Note: every value here is a machine-learned estimate of the named method's result; none was calculated or measured. Some random noise has been added.

The ML-r²SCAN prediction for the relaxed interfacial work of separation of Cr(110) on Ta2C(0001) (anti-CdI2 structure) with hydrogen at a coverage of 0.44 ML trapped beneath the film (remark: not checked against measurements) is 4.3 J m⁻².
For a system consisting of Sn(100) on W-terminated W2B(001) (CuAl2 structure) with zirconium at an areal density of 7.0 nm^-2 trapped beneath the film (remark: not checked against measurements), the ML-r²SCAN work of adhesion (energy per area to part the interface into relaxed surfaces, leaving the impurity where the energy is lower) is 2.46 J m⁻².
ML-r2SCAN+rVV10 predicts the relaxed work of separation (cost per unit area of detaching the film, with the impurity on the more favourable face) for Sn(100) on MoB(110) (α-MoB structure) with 0.50 ML of sulfur trapped beneath the film (remark: this method has passed no lab check, and failed one on pairs that react) to be 0.73 J m⁻².
According to ML-r2SCAN+rVV10, the relaxed separation work (lower of the values for leaving the impurity on the film or on the substrate) for a layer of Zn(0001) on a substrate of Ti-terminated Ti5Si3(10-11) (Mn5Si3 structure) with an amount of oxygen equivalent to 0.43 ML sandwiched between them (remark: this method has passed no lab check, and failed one on pairs that react) equals 0.89 J m⁻².
Q: What is the ML-r²SCAN relaxed adhesion energy (work per area to split the interface, minimized over which surface keeps the impurity) for In2O3(110) (bixbyite structure) coated with CuPd(110), with 2.8 carbon atoms per square nanometre at the boundary (remark: not checked against measurements)? A: 1.5 J m⁻².
